Estimates, from a fitted model

For each compound: ML-estimated thermal conductivity [W/m·K]; ML-estimated volume per atom V₀ [Å³]; ML-estimated Youngs modulus [gigapascals]
Ga₀.₀₄Bi₀.₉₆F₃ (space group Fm3̄m) = 0.95, 13.30, 67
Zr₀.₈Ti₀.₂CoSb = 11.6, 18.27, 199
MgSiB₃P₅ = 30.3, 14.86, 194
CsSr₂Hg₂Br₇Cl₂ = 0.297, 33.3, 21.0
AlSiTe3 = 1.24, 29.3, 40.4
Na₆Gd₂IrW₄O₂₀ = 1.63, 13.68, 88
C₂O₄N₄Se₃ = 2.18, 16.33, 16.6
BaAg₂SiSe₄ = 0.469, 25.8, 41.1
Cs₃FeI₆ = 0.56, 46.9, 12.7
Ti₄GaSe₈ = 1.25, 21.4, 82
ordered Mg₂Sn₀.₇₅Si₀.₂₅ = 3.84, 24.6, 82
BaSrAuS3F = 0.84, 23.1, 57
AlO = 22.5, 12.22, 171
Cu8SiGeSe8 = 0.75, 19.66, 61
Na2Ni1.56Co0.44TeO6 = 2.69, 11.41, 118
Cu₃NbS₃.₄₄Se₀.₅₆ = 2.82, 20.4, 66
AlVGa₂ = 7.2, 14.82, 207
KSc(WO₄)₂ = 2.86, 15.44, 64
Yb₈Co₅Ge₃ = 2.36, 20.6, 79
NiCr₂Te₄ = 1.61, 22.4, 72
Zr2GaRu = 15.5, 18.27, 155
Ca2Ho4Nb2Ge2O17 = 1.19, 12.55, 176
KPC₆O₂ = 4.16, 14.90, 31.6
BiFeSe₃ = 1.45, 24.3, 42.8
PdBr = 8.1, 22.7, 30.9
NaH0.74F0.26 = 4.31, 13.96, 44.7
Zr₀.₆₇Ti₀.₃₃CoSb (space group F4̄3m) = 12.2, 18.04, 198
CuCeSCl₂ (space group Cmcm) = 1.04, 22.4, 58
Rb₂AgBiCl₆ = 0.433, 30.5, 23.1
YbV₆Se₈ (space group R3̄) = 2.36, 18.92, 103
VAg3S4 = 0.82, 23.5, 26.8
Nb₀.₉₅Ta₀.₀₅AlO₄ = 1.95, 11.79, 229